Values estimated by a neural network for possibly hypothetical materials:

## BaSb2O6 (P63/mcm), at 300 K
ML-DFT-r2SCAN results
κ$_L$ (isotopically pure): 9.4 W/(m K)